Estimated by a model fitted to DFT

orthorhombic ScSi(010)/tetragonal TaRu(110) interface | ML-r²SCAN+rVV10 | W_sep: 3.18 J/m2
monoclinic ZnSiO₃(100)/orthorhombic BeAl₂O₄(100) interface | ML-r²SCAN+rVV10 | W_sep: 2.83 J/m2
P42/nmc ZrO2(001) on F-43m BN(110) | ML-r²SCAN+rVV10 | W_sep: 2.76 J/m2
Mg(0001) bonded to brookite-structured TiO₂(001) | ML-r²SCAN+rVV10 (remark: this method failed a lab check: a work of adhesion's change between two substrates) | W_sep: 1.39 J/m2